{"formula": "BeSi2Sb2", "sg": "F222", "xc": "ML-r2SCAN+rVV10", "predicted E_gap [eV]": 0.39}
{"formula": "Ni6Ir4Zn2Sn7Al", "sg": "R-3m", "xc": "ML-GGA-PBEsol", "predicted E_gap [eV]": 0.00}
{"formula": "Mg2Al5Ni3Ge5Pt3", "sg": "P3m1", "xc": "ML-r²SCAN", "predicted E_gap [eV]": 0.00}
{"formula": "Pr3Zr2Zn6Ni24Ge", "sg": "P4mm", "xc": "ML-GGA-PBEsol", "remark": "4f levels left out", "predicted E_gap [eV]": 0.00}
{"formula": "Mg3VFeSn7Ru6", "sg": "P2/m", "xc": "ML-r²SCAN", "predicted E_gap [eV]": 0.00}
{"formula": "FeCoCl2F2", "sg": "Pbca", "xc": "ML-r2SCAN+U", "predicted E_gap [eV]": 2.91}
{"formula": "La2IrPtN", "sg": "P4/mmm", "xc": "ML-r²SCAN", "predicted E_gap [eV]": 0.00}
{"formula": "Ta2NiAu", "sg": "P4mm", "xc": "ML-r²SCAN", "predicted E_gap [eV]": 0.00}
{"formula": "Sc3ZnN", "sg": "R-3c", "xc": "ML-r²SCAN", "predicted E_gap [eV]": 0.00}
{"formula": "BaMnCoSb2", "sg": "Pmn21", "xc": "ML-r²SCAN", "predicted E_gap [eV]": 0.00}
{"formula": "Y2Au2Al", "sg": "Immm", "xc": "ML-r²SCAN", "predicted E_gap [eV]": 0.00}
{"formula": "ordered Sc0.2Ga0.8N", "sg": "Pmn2_1", "xc": "ML-r²SCAN", "predicted E_gap [eV]": 2.42}